At the ML-DFT (r2SCAN) level, Hf24VCu3N16 [R-3m] shows a bulk modulus B of 212 GPa.
According to ML-r2SCAN+U, the Mo–Ni antisite pair in NiMoO4 [C2/m] (charge: 0) has a formation energy of a close antisite pair of 4.7 eV.
At the ML-DFT (r2SCAN) level, CaMn3BiCO5F6 [P-1] shows a total (electronic + ionic) dielectric constant of 13.
At the ML-HSE06 + SOC level, the ZnSe/AlGaAs (Al content 12.5%) heterojunction on InAs(001) (remark: this method failed a lab check) shows a valence band lineup (ZnSe measured from Al0.125Ga0.875As) of -0.8 eV.